Predictions of a model fitted to DFT for possibly hypothetical materials (not simulated directly).

When ordered SiAs₀.₅Sb₀.₅ (I4̄2d) is calculated with ML-r2SCAN, the bulk modulus is 55 GPa.

When the (107) surface of La3Cu4Sb4 (Immm) is calculated with ML-r2SCAN, the work function is 3.6 eV.

We ran ML-r2SCAN with HSE06 band edges on the HfNi₂Si₂/α-Ga₂O₃(0001) interface (remark: this method failed a lab check) and found that its electron barrier is 0.2 eV.

We ran ML-r2SCAN on Ta₃Se₄Si₄ (I4/mmm) and found that its formation energy is -0.6 eV per atom.

We ran ML-HSE06 with spin–orbit coupling on Si0.96875Ge0.03125/Si0.59375Ge0.40625 on Ge(001) (remark: this method failed a lab check) and found that its electron barrier from the first layer into the second is 0.3 eV.

We ran ML-r2SCAN+rVV10 on a film of Cr₃C₂(100) on InGaN₂(010) [wurtzite (10-10)] (remark: this method failed a lab check) and found that its work of separation is 3.1 J/m².

When CsKWS4 (P21/m) is calculated with ML-r2SCAN+rVV10, the mean electron effective mass is 1.6 electron masses.

We ran ML-r2SCAN on Sr₂Si (Fm3̄m) and found that its hole mass is 1.9 m_e.

We ran ML-r2SCAN+rVV10 on B₂BiAs (P4̄m2) and found that its estimated band gap is 0.3 eV.

When Ti₇Fe₄Ag₂Ru (Pm) is calculated with ML-r2SCAN, the plasma frequency is 3.0 eV.

When C15H14O7 (P21) is calculated with ML-r2SCAN+rVV10, the bulk modulus is 14 GPa.

When In₀.₇₅Al₀.₂₅P₀.₉₃₇₅Sb₀.₀₆₂₅/CdMgS (37.5% Cd) (substrate: InAs₀.₁₈₇₅P₀.₈₁₂₅(001)) is calculated with ML-HSE06 with spin–orbit coupling (remark: this method failed a lab check), the electron barrier from the first layer into the second is 0.1 eV.